According to ML-r2SCAN+U+rVV10, Rb6Mn3Br14 (P3) has a formation enthalpy of -1.52 eV per atom.
At the ML-r2SCAN+rVV10 level, C16H13ClO2S (P1) shows a formation enthalpy of -0.10 eV per atom.
At the ML-r2SCAN level, B2BiO6Sc (R-3) shows a formation enthalpy of -2.65 eV per atom.
According to ML-r2SCAN, CaCr5 (Imma) has a formation enthalpy of 0.24 eV per atom.
At the ML-r2SCAN level, CsSbBi (P63mc) shows a formation enthalpy of -0.41 eV per atom.
At the ML-HSE06 level, Ba2GaN4Ta (C2/c) shows a formation enthalpy of -0.98 eV per atom.
At the ML-r2SCAN+U+rVV10 level, In2Cu10Ni3Br28 (Fddd) shows a formation enthalpy of -0.53 eV per atom.
At the ML-r2SCAN+rVV10 level, CsCuPaS4 (P2_1/m) shows a formation enthalpy of -1.37 eV per atom.
At the ML-r2SCAN level, O7Ra2SrTi2 (I4/mmm) shows a formation enthalpy of -3.28 eV per atom.
At the ML-r2SCAN level, As2PdPt12Si3Th5 (Cm) shows a formation enthalpy of -1.13 eV per atom.
According to ML-r2SCAN, Al2AuCr2Fe3 (I4/mmm) has a formation enthalpy of -0.04 eV per atom.
According to ML-r2SCAN+rVV10, L21 AlNbRu2 has a formation enthalpy of -0.77 eV per atom.
At the ML-r2SCAN level, Cl6Cs2Mo (I4/mmm) shows a formation enthalpy of -1.78 eV per atom.
At the ML-r2SCAN+rVV10 level, Ga2H2C2S4O (P2_1/c) shows a formation enthalpy of -0.51 eV per atom.
According to ML-r2SCAN, GaAl7Nb8O32 (Pm) has a formation enthalpy of -2.99 eV per atom.
According to ML-r2SCAN, Au4Ga2MgNi4Pd (P2_1/m) has a formation enthalpy of -0.24 eV per atom.
At the ML-r2SCAN level, Er (Fm-3m) shows a formation enthalpy of 0.04 eV per atom.
At the ML-r2SCAN0 level, OPt3Ti5 (P6_3/mcm) shows a formation enthalpy of -1.40 eV per atom.
At the ML-r2SCAN level, Nd2O5Sr2 (Immm) shows a formation enthalpy of -3.28 eV per atom.
At the ML-r2SCAN level, As4GeRh6 (P-6m2) shows a formation enthalpy of -0.46 eV per atom.
At the ML-r2SCAN level, Rh5Zr7 (P-1) shows a formation enthalpy of -0.74 eV per atom.
At the ML-r2SCAN level, Ag6F12Y (R-3) shows a formation enthalpy of -1.91 eV per atom.
According to ML-r2SCAN+rVV10, Be3Na6P5Rb3 (P6_3mc) has a formation enthalpy of -0.53 eV per atom.
At the ML-PBE0 level, Ba3Nb4O15Ru (P4/mbm) shows a formation enthalpy of -2.74 eV per atom.